Neural-network predictions for known or invented materials:

| Formula | Symmetry | Case | Theory | E_vac − E_VBM [eV] |
|---|---|---|---|---|
| Zn2FeLa3O8 | R-3m | (01-12) surface, from the bulk band edges | ML-r2SCAN+U | 4.71 |
| (011) Mo4Y2O15 surface | P21/c | from the bulk band edges | ML-HSE06 | 9.15 |